formula & symmetry & functional & atomization energy per atom with SOC [eV/atom] \\
\hline
cubic AgAuSb & F-43m & ML-r2SCAN & 3.0 \\